Estimated by a model fitted to DFT

When the Te_Sb-W_Ga pair in zinc-blende GaSb is calculated with estimated HSE06, the binding energy for Te_Sb(+1) + W_Ga(+1) → Te_Sb–W_Ga(+2) is -0.05 eV. When Mg occupying one Sn site next to F at a site normally held by O in rutile SnO2 is calculated with estimated HSE06 (remark: shallow levels aren't counted), the transition level below conduction band (0/-1) is 1.94 eV. When the P_Al-V_O complex in θ-Al2O3 is calculated with estimated HSE06 (remark: shallow levels aren't counted), the E(+2/0) − E_VBM is 4.24 eV. We ran surrogate HSE06 on the Lu-on-La substitution and a single C atom replacing La side by side in hexagonal La2O3 and found that its binding energy (positive if they attract) (C_La(+2) + Lu_La(+1) → C_La–Lu_La(+3)) is 0.46 eV. When a complex of lanthanum in place of one hafnium atom and a nitrogen interstitial in polar orthorhombic HfO2 is calculated with ML-predicted HSE06 (remark: shallow levels aren't counted), the transition level above valence band (+2/+1) is 1.42 eV. We ran surrogate HSE06 on Mg on the B site paired with a vacancy on the N site in h-BN and found that its equilibrium binding energy at the valence band's top is 2.81 eV. When substitutional As on the In sublattice paired with O at a P site in zinc-blende InP is calculated with surrogate HSE06 (remark: shallow levels aren't counted), the energy of the 0/-1 transition above the valence band top is 1.31 eV. When substitutional I on the C sublattice next to the C vacancy in 4H-SiC (P63mc) is calculated with ML-HSE06, the charge-neutral pair binding energy is 3.52 eV. When substitutional Ta on the Ga sublattice diffusing with a Ga vacancy carrying total charge -1 in GaAs (F-43m) (zinc-blende) is calculated with ML-predicted r2SCAN, the activation energy for migration is 2.03 eV. We ran estimated DFT (r2SCAN) on interstitial vanadium diffusion in bixbyite scandium oxide (neutral charge state) and found that its migration barrier is 1.68 eV. We ran ML-predicted r2SCAN on Y substituting Zn and migrating via a Zn vacancy with charge -1 in ZnSe (F-43m) (zinc-blende) and found that its rate-limiting migration barrier is 1.6 eV. When a single Zr atom replacing In and Si at a site normally held by In side by side in In0.5Ga0.5As, with In and Ga in alternate (001) planes (the real alloy is mostly random) is calculated with estimated HSE06, the binding energy with the Fermi level at the valence band's top is -0.28 eV. When the Ti_Zn substitutional defect paired with F substituting for O at nearest-neighbour distance in wurtzite ZnO is calculated with surrogate HSE06, the defect-pair binding energy for F_O(+1) + Ti_Zn(+2) → F_O–Ti_Zn(+3) is -1.22 eV. We ran ML-estimated HSE06 on Fe on the Ge sublattice with the As_O substitutional defect as its nearest neighbour in quartz-type GeO2 (remark: shallow levels aren't counted) and found that its +3/+2 level relative to the VBM is 1.14 eV. We ran ML-predicted HSE06 on a complex of a H atom at an interstitial site and a H interstitial in fluorite CeO2 (remark: shallow levels aren't counted) and found that its +2/0 level relative to the VBM is 3.23 eV. When Sr substituting for Ga beside substitutional Si on the O sublattice in beta-Ga2O3 (C2/m) is calculated with estimated HSE06, the binding energy (positive if they attract) (Si_O(+1) + Sr_Ga(-1) → Si_O–Sr_Ga(0)) is 1.06 eV. We ran surrogate HSE06 on interstitial Cr and the O_i defect side by side in alpha-quartz SiO2 (P3221) (remark: shallow levels aren't counted) and found that its 0/-1 level, VBM-referenced is 4.66 eV. When interstitial potassium beside substitutional bromine on the oxygen sublattice in InGaZnO4 (P2/m) (an ordered alloy) is calculated with ML-predicted HSE06, the Fermi-level-dependent binding energy at the conduction band's bottom is -0.22 eV. We ran ML-estimated HSE06 on a vacancy of Zn next to a vacancy of Zn in zinc-blende ZnTe (remark: shallow levels aren't counted) and found that its transition level above valence band (-3/-4) is 1.68 eV. We ran estimated HSE06 on sulfur on the nitrogen site beside niobium at a silicon site in Si2N2O (Cmc21) (remark: shallow levels aren't counted) and found that its thermodynamic 0/-2 level above the valence band is 5.72 eV. We ran estimated r2SCAN on Fe on interstitial sites carrying total charge 0 in TiO2 (P42/mnm) (rutile) and found that its kinetic barrier to long-range diffusion is 0.74 eV. We ran ML-predicted HSE06 on a nearest-neighbor pair of Nb in place of one Cu atom and N in place of one O atom in cuprite Cu2O (remark: shallow levels aren't counted) and found that its transition level above valence band (+1/0) is 1.8 eV. We ran ML-predicted HSE06 on the Cu_i-N_i complex in c-Si and found that its binding energy (positive if they attract) (between neutral defects) is 1.65 eV. When Zn_N bound to a nearest-neighbour N vacancy in WC-type TaN is calculated with estimated r2SCAN, the migration barrier is 4.91 eV. We ran estimated HSE06 on substitutional Fe on the Si site in the first coordination shell of N at an interstitial site in β-Si3N4 and found that its energy released by the reaction Fe_Si(-1) + N_i(0) → Fe_Si–N_i(-1) is 1.21 eV. When the 1NN complex of one Sr atom in place of a host Ga atom with one Cd atom in place of a host Ga atom in wurtzite GaN is calculated with surrogate HSE06 (remark: shallow levels aren't counted), the location of ε(-1/-2) above the valence band edge is 1.39 eV. When substitutional S on the O site with Al occupying one Zr site as its nearest neighbour in monoclinic ZrO2 is calculated with surrogate HSE06, the binding energy with the Fermi level at mid-gap is 1.24 eV. When Sr(C) diffusing via V(C) with charge +2 in C (Fd-3m) (diamond-cubic) is calculated with surrogate HSE06, the long-range migration barrier is 8.68 eV. When Zn substituting for Al next to interstitial N in wurtzite AlN is calculated with ML-estimated HSE06 (remark: shallow levels aren't counted), the 0/-1 charge-state transition energy above the VBM is 2.98 eV. When a complex of the Mg_Zr substitutional defect and the W_Hf substitutional defect at nearest-neighbour separation in Hf0.5Zr0.5O2 in hafnia's polar orthorhombic form, with Hf and Zr in alternate (001) planes is calculated with ML-estimated HSE06 (remark: shallow levels aren't counted), the thermodynamic charge transition level (0/-1) from the valence band is 3.44 eV. We ran ML-predicted HSE06 on the Ca_Y-Lu_Y complex in bixbyite Y2O3 (remark: shallow levels aren't counted) and found that its thermodynamic 0/-1 level above the valence band is 0.71 eV. When the Sc_Mo-Zn_Mo complex in bulk 2H-MoS2 is calculated with ML-HSE06, the binding energy associated with Sc_Mo(-1) + Zn_Mo(-1) → Sc_Mo–Zn_Mo(-2) is 0.31 eV.